Note: every value here is a machine-learned estimate of the named method's result; none was calculated or measured. Some random noise has been added.

Surrogate r2SCAN | AgMg(110) in contact with W2B(101) (CuAl2 structure) across an interface containing 0.62 ML of S (remark: not checked against measurements) | impurity-modified work of separation | 0.95 J/m²
With the surrogate r2SCAN functional, the interfacial work of separation (both surfaces relaxed, impurity retained by the one that binds it more strongly) for Cu(001)/Ti-ended TiB2(0001) (aluminium diboride structure) with an amount of O equivalent to 0.92 ML between film and substrate (remark: not checked against measurements) works out to 1.0 J/m2.
The predicted interstitial-to-cluster binding energy for an extra W atom between lattice sites held at a vacant site bordered by three As in substitutional positions in Si (Fd-3m) (remark: all defects neutral), using surrogate HSE06, is 1.7 eV.
Surrogate HSE06 puts the pairing energy (isolated neutral defects minus neutral pair, positive if bound) for Zr occupying one Si site and a single Mg atom replacing Si side by side in Si (Fd-3m) at 1.9 eV.
If surrogate HSE06 is used for a cluster of three Ga and one As substituted next to a vacancy in Ge (Fd-3m) (remark: all defects neutral), the resulting overall binding energy is 2.8 eV.
Density functional theory with surrogate r2SCAN puts the interface segregation energy for an interstitial Zn atom at the interface between YSi and Ge(110) (remark: an idealized interface) at about -2.17 eV.
The surrogate HSE06 number for the complex binding energy (sum of the two neutral formation energies minus that of the neutral pair) of a pair of adjacent defects in quartz-type GeO2 comprising substitutional Au on the Ge site and H occupying one O site is 2.7 eV.
The surrogate HSE06 number for the defect-pair binding energy of Ba occupying one Mo site directly beside substitutional Si on the Mo site in monolayer MoS2 (remark: all defects neutral) is 1.9 eV.
Within surrogate r2SCAN, the best-site segregation energy (interface minus semiconductor interior) for one vanadium atom in an interstitial position at the TiSi (FeB type)/SiGe(110) interface (remark: an idealized interface) comes to -2.46 eV.
Within surrogate r2SCAN, the energy of segregation (dopant at the optimal interface site minus dopant in the semiconductor) for Te substituting for Si at the Si(001) face beneath a layer of YGa6 (remark: an idealized interface) comes to about -2.2 eV.
For the 1NN complex of a single Re atom replacing Hf with substitutional Bi on the O site in HfO2 (P21/c), we find the surrogate HSE06 pair binding energy (neutral charge states, negative if unbound) to be 2.3 eV.
For reference, the surrogate HSE06 pair binding energy (neutral charge states, negative if unbound) for the S interstitial next to interstitial Al in Si2N2O (Cmc21) is 5.1 eV.
Here the segregation energy (minimum dopant energy over interface sites minus its energy within the semiconductor) for an extra Nb atom between lattice sites at the interface of VSi2 on Si(110) (remark: an idealized interface) is given by surrogate r2SCAN as -2.94 eV.
The surrogate HSE06 data give the pair binding energy for a pair of adjacent defects in La2O3 comprising a single Mo atom replacing La and one Pd atom in an interstitial position (remark: all defects neutral) as 1.96 eV.
Applied to the Ta2C/Si(001) heterointerface hosting Zn on the Si sublattice (remark: an idealized interface), surrogate r2SCAN gives the segregation energy (dopant energy at the best interface site minus that inside the semiconductor) as -2.1 eV.
The surrogate HSE06 neutral complex binding energy for the Bi-on-O substitution directly beside As at a site normally held by Ge in quartz-type GeO2 is 3.3 eV.
